According to ML-r²SCAN+rVV10, amorphous Ni77Zn23 oxide (remark: a learned potential made the glass) has a Young's modulus (Y) of 99 GPa.

According to ML-r²SCAN+rVV10, Hf–Zr–O–N glass (20.6 at.% Hf, 14.9 at.% Zr, 50.9 at.% O and 13.5 at.% N) (remark: a learned potential made the glass) has a Young's modulus (Y) of 153 GPa.

At the ML-r2SCAN level, ZrBiB glass (atomic ratio Zr:Bi:B = 71:5:24) (remark: a learned potential made the glass; the modulus is about 15% above a fully relaxed glass's) shows a Young's modulus (Y) of 93 GPa.

According to ML-r2SCAN, ZrWN glass (atomic ratio Zr:W:N = 64:14:22) (remark: a learned potential made the glass; the modulus is about 15% above a fully relaxed glass's) has a Young's modulus (Y) of 130 GPa.

According to ML-r²SCAN+rVV10, TiKTeS glass (atomic ratio Ti:K:Te:S = 30:11:32:27) (remark: a learned potential made the glass) has a Young's modulus (Y) of 33 GPa.

According to ML-r²SCAN+rVV10, amorphous Sn45Si31Zn19P5 oxide (remark: a learned potential made the glass) has a Young's modulus (Y) of 90 GPa.

According to ML-r²SCAN+rVV10, amorphous Si29Te38Se33 (remark: a learned potential made the glass) has a Young's modulus (Y) of 14 GPa.

At the ML-r²SCAN+rVV10 level, AsSb glass (atomic ratio As:Sb = 21:79) (remark: a learned potential made the glass) shows a Young's modulus (Y) of 31 GPa.

According to ML-r²SCAN+rVV10, Y–Si–O–N glass (35.1 at.% Y, 7.2 at.% Si, 39.3 at.% O and 18.5 at.% N) (remark: a learned potential made the glass) has a Young's modulus (Y) of 111 GPa.

According to ML-r²SCAN+rVV10, GaB glass (atomic ratio Ga:B = 55:45) (remark: a learned potential made the glass) has a Young's modulus (Y) of 111 GPa.

At the ML-r²SCAN+rVV10 level, amorphous Sb53Si32Ga15 oxide (remark: a learned potential made the glass) shows a Young's modulus (Y) of 67 GPa.

According to ML-r²SCAN+rVV10, amorphous Zn54In31Sn15 oxide (remark: a learned potential made the glass) has a Young's modulus (Y) of 105 GPa.

According to ML-r²SCAN+rVV10, AgPTeSe glass (atomic ratio Ag:P:Te:Se = 2:15:42:41) (remark: a learned potential made the glass) has a Young's modulus (Y) of 18 GPa.

According to ML-r2SCAN, CoTaSr glass (atomic ratio Co:Ta:Sr = 79:14:7) (remark: a learned potential made the glass; the modulus is about 15% above a fully relaxed glass's) has a Young's modulus (Y) of 117 GPa.

According to ML-r²SCAN+rVV10, SiTeSe glass (atomic ratio Si:Te:Se = 10:15:75) (remark: a learned potential made the glass) has a Young's modulus (Y) of 13 GPa.

At the ML-r²SCAN+rVV10 level, amorphous Ge49Te26La21Nb4 oxide (remark: a learned potential made the glass) shows a Young's modulus (Y) of 59 GPa.

According to ML-r²SCAN+rVV10, amorphous B37Si28Mo25Nb10 oxide (remark: a learned potential made the glass) has a Young's modulus (Y) of 42 GPa.

According to ML-r²SCAN+rVV10, AsBTe glass (atomic ratio As:B:Te = 12:3:85) (remark: a learned potential made the glass) has a Young's modulus (Y) of 19 GPa.

According to ML-r²SCAN+rVV10, GeAsTeS glass (atomic ratio Ge:As:Te:S = 34:19:31:16) (remark: a learned potential made the glass) has a Young's modulus (Y) of 27 GPa.

At the ML-r²SCAN+rVV10 level, Zn–Hf–In–O glass (36.6 at.% Zn, 5.1 at.% Hf, 4.6 at.% In and 53.7 at.% O) (remark: a learned potential made the glass) shows a Young's modulus (Y) of 99 GPa.

At the ML-r²SCAN+rVV10 level, GeTeS glass (atomic ratio Ge:Te:S = 55:12:33) (remark: a learned potential made the glass) shows a Young's modulus (Y) of 39 GPa.

At the ML-r²SCAN+rVV10 level, Hf–Sr–O–N glass (34.2 at.% Hf, 3 at.% Sr, 45.9 at.% O and 17 at.% N) (remark: a learned potential made the glass) shows a Young's modulus (Y) of 147 GPa.

According to ML-r²SCAN+rVV10, Al–Hf–Sr–O–N glass (26.8 at.% Al, 9.8 at.% Hf, 8.1 at.% Sr, 29.8 at.% O and 25.4 at.% N) (remark: a learned potential made the glass) has a Young's modulus (Y) of 134 GPa.

According to ML-r²SCAN+rVV10, amorphous Nb83Si10Sc7 oxide (remark: a learned potential made the glass) has a Young's modulus (Y) of 66 GPa.